crystal  space group  case  functional  work function φ [eV]
orthorhombic Au3Mg  Pmmn  (011) slab  ML-r2SCAN meta-GGA  4.64
Ru3H  P63/mmc  (10-11) surface  ML-r2SCAN meta-GGA  4.81
triclinic Eu2OsS2O14Te2  P-1  (010) slab  ML-r2SCAN meta-GGA  5.72
orthorhombic PtY5Sb2  Pnma  (010) slab  ML-r²SCAN+rVV10  3.56
tetragonal MoCaB4  P4/mmm  (113) slab  ML-GGA-PBEsol  3.76
cubic Ga2MnBe  Fm-3m  (331) slab  ML-r2SCAN meta-GGA  4.41
monoclinic Nb3Ti5Ta2La4Sr6O30  Pm  (001) slab  ML-r2SCAN meta-GGA  2.50
cubic Zn2NbLu  Fm-3m  (211) slab  ML-r2SCAN meta-GGA  3.67
orthorhombic GaEu3P3  Cmce  (001) slab  ML-r²SCAN+rVV10  2.94
CrNiRh6  P4/mmm  (111) surface  ML-r2SCAN meta-GGA  4.63
rhombohedral Au13Cu10Al  R-3m  (0001) slab  ML-r2SCAN meta-GGA  4.93
tetragonal Sn2LiTe3  P4/mmm  (102) slab  ML-r2SCAN meta-GGA  4.76